Machine-learning estimates, not calculations

{"compound": "corundum alumina", "space_group": "#167", "system": "Nb–vacancy pair moving on the Al sublattice, q=-1", "method": "ML-r²SCAN", "migration barrier [eV]": 2.76}
{"compound": "HfO2", "space_group": "P21/c", "system": "Fe migration by the interstitial mechanism, monoclinic, charge +3", "method": "ML-estimated r²SCAN", "migration barrier [eV]": 3.34}